ML estimates (not first-principles results)

ML-r2SCAN meta-GGA run on Ca2BiOsO6 [No. 12] finished: D_calc = 7.03 g/cc
ML-r2SCAN meta-GGA run on Y3Ag2Sn4 [No. 12] finished: interband contribution to ε2 at 1.5 eV = 22.8
ML-r2SCAN+rVV10 run on SrN [C2/m], at 300 K finished: isochoric volumetric heat capacity = 1.72 MJ/(m³ K)
ML-r2SCAN+rVV10 shifted to the HSE06 gap run on C12H15Br3O [No. 2] finished: Vd = 32.2
ML-r2SCAN+rVV10 run on Tl2TaMg2Te6 [C2/m] finished: SOC-corrected cohesive energy = 3.10 eV/atom
ML-r2SCAN+rVV10 run on ordered CsBr0.75Cl0.25 [No. 221] finished: energy separation to the next conduction band = 0.33 eV
ML-r2SCAN meta-GGA run on Ce2BiN [No. 129] finished: ΘD = 214 K
ML-r2SCAN meta-GGA run on Y3MgTaPt7Rh8 [No. 160] finished: solar absorptance of an opaque sample = 34.8 %